Values estimated by a neural network for possibly hypothetical materials (not calculations):

Pb<sub>3</sub>Lu on an a-SiO<sub>2</sub> substrate / ML-DFT (r2SCAN) (remark: a learned potential made the glass; this method failed a lab check) / effective metal work function: 3.93 eV
a-W–Zr–Ni (61 at.% W, 29 at.% Zr and 10 at.% Ni) / ML-DFT (r2SCAN) (remark: a learned potential made the glass) / formation energy relative to the pure elements: 0.25 eV/atom
Gd2NBr3 (P-1) / ML-r²SCAN+rVV10 / effective mass of holes: 3.4 m₀
amorphous Si78Y16Ca6 oxynitride with 75% N / ML-r²SCAN+rVV10 (remark: a learned potential made the glass) / ρ: 3.37 g/cm3
LaTbMgGa (F-43m) / ML-DFT (r2SCAN) (remark: without LO-TO splitting) / ω<sub>max</sub>(Γ): 183 1/cm
FrAu<sub>3</sub>Ga<sub>2</sub> (Pnma), (111)-oriented surface / ML-DFT (r2SCAN) / WF: 3.12 eV
melt-quenched amorphous Si<sub>0.46</sub>Mg<sub>0.42</sub>Zr<sub>0.12</sub>O<sub>x</sub> / an ML model of a learned potential / ρ: 2.98 g/cm3
Hg<sub>3</sub>ZrTe<sub>2</sub>F<sub>6</sub> (P-3m1) / ML-DFT (r2SCAN) / m<sub>e</sub>*: 0.59 m₀
Fe3NbTc2(PO4)6 (R3) / ML-r²SCAN+U / m<sub>e</sub>*: 25.0 m₀
SrCaAl4B4Se14 (P21), at 300 K / ML-DFT (r2SCAN) / k<sub>L</sub> (no isotope scattering): 0.75 W/(m K)
Ni5Ge4 (P41212), (100) surface / ML-DFT (r2SCAN) / surface energy: 1.37 J/m^2
Fe (110)–monolayer GeSe interface / ML-r²SCAN+rVV10 / work of separation without relaxation: 3.29 J/m^2
Lu<sub>2</sub>O<sub>3</sub> (Ia-3), point defect F<sub>O</sub> / ML-DD-RSH-CAM (remark: further charges may be stable) / transition level ε(+1/0) measured from the VBM: 6.21 eV
melt-quenched amorphous Al-Si-Sr-O-N (cation ratio Al:Si:Sr = 51:45:4, N/(N+O) = 0.23) / ML-DFT (r2SCAN) (remark: a learned potential made the glass) / energy of formation (E<sub>form</sub>): -2.55 eV/atom
PbTi<sub>0.25</sub>Ge<sub>0.75</sub>O<sub>3</sub>/CaHfO<sub>3</sub> heterojunction, strained to GdScO<sub>3</sub> (001) / an ML model of a dielectric-dependent hybrid with spin–orbit coupling (remark: this method failed a lab check) / electron barrier from the first layer into the second layer: 2.95 eV
TiNBr bilayer / ML-r²SCAN+rVV10 (remark: this method failed a lab check) / work of adhesion: 0.245 J/m^2